Rb2ZrWN4 (space group I-4) was studied in ML-r²SCAN, where its distance to the next conduction band equals 0.34 eV.
Within ML-r²SCAN, FrGa(SO4)2 (space group P-1) is found to have a distance to the next conduction band of 1.78 eV.
Within ML-r²SCAN, K2PdF6 (space group P321) is found to have a distance to the next conduction band of 0.00 eV.
Ge2TaO6 (space group R-3) was studied in ML-r²SCAN, where its distance to the next conduction band equals 0.15 eV.
Ag2ZrBr6 (space group R-3) was studied in ML-r²SCAN+rVV10, where its distance to the next conduction band equals 0.05 eV.
Ce2PuAg6Cl18 (space group P-421m) was studied in ML-r²SCAN+rVV10, where its distance to the next conduction band equals 0.02 eV.
Within ML-r²SCAN+rVV10, Rb3P (space group P63/mmc) is found to have a distance to the next conduction band of 2.00 eV.
Within ML-r²SCAN+rVV10, Ba3La2YO6F3 (space group I4mm) is found to have a distance to the next conduction band of 0.32 eV.
Within ML-r²SCAN+rVV10, SrICl (space group Pnma) is found to have a distance to the next conduction band of 0.17 eV.
Within ML-r²SCAN+rVV10, Re11H11N3Se2 (space group P-1) is found to have a distance to the next conduction band of 0.22 eV.
Within ML-r²SCAN+rVV10, RbSrSbSe2O2 (space group Ima2) is found to have a distance to the next conduction band of 1.60 eV.
Within ML-r²SCAN, Ba3MgSb2O9 (space group P-3m1) is found to have a distance to the next conduction band of 3.75 eV.
Within ML-r²SCAN+rVV10, RbSnCl3 (space group Pm-3m) is found to have a distance to the next conduction band of 0.05 eV.
Within ML-r²SCAN, Y2AlF9 (space group P21/m) is found to have a distance to the next conduction band of 0.27 eV.
Cs2Pd(BO2)2F2 (space group P-1) was studied in ML-r²SCAN, where its distance to the next conduction band equals 1.80 eV.
Within ML-r²SCAN, La2Y4Hf6O21 (space group Imma) is found to have a distance to the next conduction band of 0.26 eV.